Estimates, from a fitted model

Columns: ML-estimated thermal conductivity [W m⁻¹ K⁻¹]; ML-estimated linear thermal expansion coefficient [10⁻⁶/K]; ML-estimated formation enthalpy per atom [eV per atom]
zirconium phosphide (Zr7P4): 6.2 9 -1.3
CoI14: 0.71 42 -0.08
Mn2CO4: 3.10 12 -1.9
thallium platinum fluoride (Tl3PtF7) (P21/m): 0.61 31 -1.8
Ba2PNO3: 1.69 13 -2.7
intermetallic CaZn2Bi2: 2.09 16 -0.40
copper tin sulfide (Cu0.95Sn0.05S): 4.83 12 -0.28
lithium zirconium oxide (Li14Zr4O15): 4.05 15 -2.8